Surrogate-model predictions

orthorhombic lead bromide (101)/trigonal samarium oxysulfide (011̄1) by ML-estimated r2SCAN+rVV10 → work of separation 0.5 J/m²
tetragonal Sr₃Ti₂O₇(001)/tetragonal lanthanum oxybromide (001) by ML-estimated r2SCAN+rVV10 → work of separation 0.3 J/m²
cubic ZrMo₂(111)/rhombohedral alumina(0001) by ML-estimated r2SCAN+rVV10 (remark: this method failed a lab check: work of separation) → work of separation 2.4 J/m²
titanium aluminide (101)/bismuth oxychloride (001) stack by ML-estimated r2SCAN+rVV10 (remark: this method failed a lab check: a work of adhesion's change between two substrates) → work of separation 0.6 J/m²
rhombohedral Sb₂Te₂Se(0001)/cubic cesium hexachloroplatinate (111) by ML-estimated r2SCAN+rVV10 → work of separation 0.2 J/m²
hexagonal strontium(101̄0)/monoclinic tantalum diarsenide (101̄) by ML-estimated r2SCAN+rVV10 → work of separation 2.2 J/m²
Fd-3m YPt2(110) on Cmcm BaPd(010) by ML-estimated r2SCAN+rVV10 → work of separation 2 J/m²
lead(111)/osmium diboride (110) stack by ML-estimated r2SCAN+rVV10 (remark: this method has passed no lab check, and failed one on pairs that react) → work of separation 1.5 J/m²
cubic Ni₃Ge(100)/orthorhombic Ba₂ZnSb₂(010) by ML-estimated r2SCAN+rVV10 (remark: this method failed a lab check: work of separation) → work of separation 2.1 J/m²
α-Ta(100)/hexagonal Pt₂Si₃(0001) by ML-estimated r2SCAN+rVV10 → work of separation 4.3 J/m²
tetragonal molybdenum dioxide (101)/titanium disilicide (010) [Fddd] by ML-estimated r2SCAN+rVV10 → work of separation 2.4 J/m²
tetragonal ditungsten boride (211)/face-centered cubic silver(100) by ML-estimated r2SCAN+rVV10 → work of separation 2.7 J/m²
orthorhombic hafnium disilicide (001)/cubic BaMoO₃(100) by ML-estimated r2SCAN+rVV10 → work of separation 2 J/m²
tetragonal dititanium nitride (210)/D03 LaMg₃(111) by ML-estimated r2SCAN+rVV10 → work of separation 2.3 J/m²
P-62m Pd2Si(10-10) on R-3m RbLuS2(10-14) by ML-estimated r2SCAN+rVV10 (remark: this method failed a lab check: work of separation) → work of separation 0.9 J/m²
cubic trivanadium silicide (110)/cubic ruthenium monosilicide (110) by ML-estimated r2SCAN+rVV10 (remark: this method failed a lab check: work of separation) → work of separation 5.5 J/m²